# Predictions of a model fitted to DFT (not simulated directly)

formula; functional; remark; mass per unit volume [g/cm³]
a-Ni63N37; ML-r2SCAN meta-GGA; a learned potential made the glass; 6.6
a-Si0.7Ca0.22Ba0.08O0.746N0.636; ML-r2SCAN+rVV10; a learned potential made the glass; 3.1
amorphous Zn74Ga26 oxide; ML-r2SCAN+rVV10; a learned potential made the glass; 5.4
a-BiO0.261N0.826; ML-r2SCAN+rVV10; a learned potential made the glass; 7.8
amorphous Al96Zr4 oxynitride with 12% N; ML-r2SCAN+rVV10; a learned potential made the glass; 3.3
amorphous 77TiO2·19CaO·4MgO; ML-r2SCAN+rVV10; a learned potential made the glass; 3.7
Fe56Co26Zr18 metallic glass; ML-r2SCAN meta-GGA; a learned potential made the glass; 7.7
amorphous 60.1TiO2·26.6Nb2O5·13.3Al2O3; ML-r2SCAN+rVV10; a learned potential made the glass; 4.1
W43Ni27B30 metallic glass; ML-r2SCAN meta-GGA; a learned potential made the glass; 14.2
a-TaO1.608N0.595; ML-r2SCAN+rVV10; a learned potential made the glass; 8.4
amorphous 51.6HfO2·43.2SiO2·5.3Ga2O3; ML-r2SCAN+rVV10; a learned potential made the glass; 5.9
amorphous Sn53Ba30In17 oxide; ML-r2SCAN+rVV10; a learned potential made the glass; 6.1
amorphous Sn42W38Co20 oxide; ML-r2SCAN+rVV10; a learned potential made the glass; 6.2
a-(ZnO)0.93(In2O3)0.07; ML-r2SCAN+rVV10; a learned potential made the glass; 5.8
amorphous 32.5Ta2O5·59.6GeO2·7.9ZrO2; ML-r2SCAN+rVV10; a learned potential made the glass; 5.8
a-In6S94; ML-r2SCAN+rVV10; a learned potential made the glass; 2.3